Estimated by a model fitted to DFT

| Crystal | Functional | Remark | Work of separation [J/m²] |
|---|---|---|---|
| cubic Na₂Se(110) on tetragonal K₂PtCl₄(001) | estimated r²SCAN+rVV10 | - | 0.23 |
| cubic NdSe(100) on γ-Li₃PO₄(101) | estimated r²SCAN+rVV10 | this method failed a lab check: work of separation | 0.84 |
| hexagonal ZnO(112̄0) on tetragonal ZnGa₂Se₄(100) | estimated r²SCAN+rVV10 | - | 0.42 |
| P42/mnm SnO2(100) on Fm-3m Li2S(110) | estimated r²SCAN+rVV10 | - | 0.97 |
| hcp Er(0001) on orthorhombic PtGe(001) | estimated r²SCAN+rVV10 | - | 3.68 |
| I4/mmm La2BiO2(101) on Im-3m W(111) | estimated r²SCAN+rVV10 | - | 2.45 |
| cubic PdCu₃(100) on monoclinic Cu₆Sn₅(001) | estimated r²SCAN+rVV10 | - | 2.67 |
| rhombohedral LiRhO₂(0001) on cubic K₂Se(110) | estimated r²SCAN+rVV10 | - | 0.95 |
| P63/m Nb3Se4(10-10) on C2/c LaNbO4(110) | estimated r²SCAN+rVV10 | this method failed a lab check: work of separation | 1.25 |
| orthorhombic WTe₂(001) on orthorhombic Pb₃O₄(100) | estimated r²SCAN+rVV10 | this method failed a lab check: work of separation | 0.27 |
| hexagonal Ho(101̄0) on A15 W(100) | estimated r²SCAN+rVV10 | - | 3.9 |
| hexagonal Pd₂Ge(112̄1) on layered LiNbO₂(0001) | estimated r²SCAN+rVV10 | this method failed a lab check: work of separation | 1.15 |
| tetragonal HfSiS(001) on rhombohedral Th₃N₄(0001) | estimated r²SCAN+rVV10 | this method failed a lab check: work of separation | 0.71 |
| P63/mmc Tc(10-10) on P-3m1 Ag2BaS2(0001) | estimated r²SCAN+rVV10 | this method failed a lab check: work of separation | 1.79 |
| Fm-3m Na2S(111) on P63/m LaBr3(10-10) | estimated r²SCAN+rVV10 | - | 0.31 |
| cubic Ca₃SnO(110) on wolframite-type ZnWO₄(010) | estimated r²SCAN+rVV10 | - | 1 |
| cubic LaRh₂(110) on post-perovskite CaPtO₃(110) | estimated r²SCAN+rVV10 | this method failed a lab check: work of separation | 4.33 |
| rutile-type IrO₂(110) on monoclinic LaNbO₄(110) | estimated r²SCAN+rVV10 | this method failed a lab check: work of separation | 1.53 |
| C2/m TaSb2(10-1) on Fddd TiSi2(111) | estimated r²SCAN+rVV10 | - | 1.28 |
| hexagonal Mg(0001) on cubic Ir(111) | estimated r²SCAN+rVV10 | - | 3.56 |
| Fm-3m Th(100) on Fm-3m SrSe(100) | estimated r²SCAN+rVV10 | this method failed a lab check: work of separation | 0.74 |
| orthorhombic Si₂CN₄(100) on orthorhombic Ca₂SiO₄(100) | estimated r²SCAN+rVV10 | - | 1.19 |
| tetragonal Ta₂B(211) on tetragonal Ta₂Ni(110) | estimated r²SCAN+rVV10 | - | 5.41 |
| Pm-3m LuPd(100) on I4/mmm NbPd3(001) | estimated r²SCAN+rVV10 | - | 3.56 |
| orthorhombic PtGe₂(010) on tetragonal BaMoO₄(001) | estimated r²SCAN+rVV10 | this method failed a lab check: work of separation | 0.47 |
| TiAl3-type NbGa₃(001) on tetragonal Mo₂N(001) | estimated r²SCAN+rVV10 | - | 3.22 |
| 3C-Ag(111) on tetragonal Y₂BiO₂(103) | estimated r²SCAN+rVV10 | - | 1.18 |
| face-centered cubic Pd(110) on tetragonal Zn₃P₂(100) | estimated r²SCAN+rVV10 | this method failed a lab check: work of separation | 3.13 |
| tetragonal Zr₂Ni(110) on ε-ZnO₂H₂(001) | estimated r²SCAN+rVV10 | this method failed a lab check: work of separation | 2.7 |
| Imma BaAg2(011) on Pm-3m Sc3InN(110) | estimated r²SCAN+rVV10 | - | 1.64 |
| tetragonal Y₂BiO₂(101) on orthorhombic PdSi(011) | estimated r²SCAN+rVV10 | - | 1.51 |
| P4/mmm FePd(101) on P63mc CdS(10-10) | estimated r²SCAN+rVV10 | this method failed a lab check: work of separation | 1.35 |